Machine-learning estimates, not calculations

| crystal | system | functional | binding energy (positive if they attract) (Fermi level at the conduction band's bottom) [eV] |
|---|---|---|---|
| monoclinic HfO2 | nearest-neighbor pair of interstitial C and S at an O site | ML-estimated HSE06 | 0.56 |